Estimated by a model fitted to DFT

surrogate r2SCAN+rVV10 gives Ni<sub>3</sub>P(100) grown on YZn(111) a work of separation of 3.38 J/m².

surrogate r2SCAN+rVV10 predicts that Fm-3m LiBr(110) on I-42m Cu2CdSnTe4(101) has a work of separation of 0.3 J/m².

surrogate r2SCAN+rVV10 predicts that Pm-3m TiIr3(100) on R-3m KLuS2(10-11) (remark: this method failed a lab check: work of separation) has a work of separation of 1.42 J/m².

surrogate r2SCAN+rVV10 predicts that Al(100) grown on Sb<sub>2</sub>Se<sub>3</sub>(100) (remark: this method failed a lab check: work of separation) has a work of separation of 0.72 J/m².

surrogate r2SCAN+rVV10 gives Fddd SrN6(113) on I-42d SiO2(101) a work of separation of 1.07 J/m².

surrogate r2SCAN+rVV10 predicts that Im-3m Ir3Ge7(100) on Fm-3m Ni(100) has a work of separation of 3.54 J/m².

surrogate r2SCAN+rVV10 predicts that TiSi<sub>2</sub>(010) [Fddd] grown on BaMoO<sub>3</sub>(111) has a work of separation of 2.83 J/m².

surrogate r2SCAN+rVV10 gives FeRh(100) grown on Cu<sub>6</sub>Sn<sub>5</sub>(100) a work of separation of 2.98 J/m².

surrogate r2SCAN+rVV10 gives ZrGe<sub>2</sub>(010) grown on Y<sub>2</sub>BiO<sub>2</sub>(001) a work of separation of 3.38 J/m².

surrogate r2SCAN+rVV10 gives Ca(110) grown on LiC(011) (remark: this method failed a lab check: work of separation) a work of separation of 0.85 J/m².

surrogate r2SCAN+rVV10 gives Im-3m Li(110) on Fm-3m BaTe(100) (remark: this method failed a lab check: work of separation) a work of separation of 0.55 J/m².

surrogate r2SCAN+rVV10 gives VTc(111) grown on Ni<sub>3</sub>Sn<sub>4</sub>(001) a work of separation of 3.53 J/m².